Surrogate-model predictions

crystal & theory & remark & work of separation [J/m²] \\
\hline
P4/nmm LaOF(001) on I23 Bi12SiO20(110) & ML-estimated r2SCAN+rVV10 & - & 0.79 \\
YSb(100)/RuO$_2$(100) & ML-estimated r2SCAN+rVV10 & - & 2.04 \\
P63/mmc Nb2GaC(0001) on Fm-3m KH(100) & ML-estimated r2SCAN+rVV10 & this method failed a lab check: work of separation & 0.83 \\
Nb$_3$Te$_4$(10$\bar{1}$0)/Ti$_2$AlC(0001) & ML-estimated r2SCAN+rVV10 & - & 2.45 \\
TbMg(110)/Zr$_3$AlN(010) & ML-estimated r2SCAN+rVV10 & - & 2.55 \\
P4/mcc NbTe4(100) on Fm-3m LaS(100) & ML-estimated r2SCAN+rVV10 & - & 1.25 \\
RuO$_2$(110)/TbMg(110) & ML-estimated r2SCAN+rVV10 & - & 5.48 \\
PtSi(100)/PtS(100) & ML-estimated r2SCAN+rVV10 & this method failed a lab check: work of separation & 2.41 \\
ZrS(001)/AgCuS(010) & ML-estimated r2SCAN+rVV10 & this method failed a lab check: work of separation & 0.78 \\
SrPd$_2$(111)/Na$_2$Se(110) & ML-estimated r2SCAN+rVV10 & this method failed a lab check: work of separation & 0.87 \\
hexagonal C(0001)/AlSb(110) & ML-estimated r2SCAN+rVV10 & this method failed a lab check: work of separation & 0.22 \\
Xe(111)/K$_3$P(10$\bar{1}$0) & ML-estimated r2SCAN+rVV10 & - & 0.16 \\